Learned estimates of DFT results for known or invented materials (not calculations)

At the ML-r2SCAN+rVV10 level, BL MoOS (remark: this method failed a lab check) shows a work of adhesion of 0.341 J/m2.

According to ML-r2SCAN+rVV10 with HSE06 band edges, Pbcn W2C(101) on R3m CsGeI3(11-20) (remark: this method failed a lab check) has an n-type barrier height of 0.91 eV.

According to ML-r2SCAN+rVV10, AgInLiS4Tl(110) surface (I-4) has an IP of 6.04 eV.

According to ML-r2SCAN+rVV10 with HSE06 band edges, a sulfur-for-hafnium substitution in HfMo2O8 (hafnium molybdate) (P-31c) (remark: further charges may be stable) has a donor level (+/0) above Ev of 1.67 eV.

According to ML-DFT (PBEsol), Al5C3Sb3Ti6 (P63/mcm) has a room-temperature resistivity of 53 μΩ·cm.

According to ML-r2SCAN with HSE06 band edges, Cu on Mo's site in BaMo3O10 (P21/c) (remark: further charges may be stable) has a donor level (+/0) above Ev of 1.31 eV.

According to ML-DFT (r2SCAN), O4Tb2Zn (Fd-3m) (remark: 4f levels left out) has an estimated VBM–CBM gap of 2.92 eV.

According to ML-HSE06 on a learned potential's paths, silver vacancy (V_Ag) diffusion in AgFeO2 (silver iron oxide) (R-3m) (ion charge: 1, path: the easiest) has a diffusion barrier of 0.55 eV.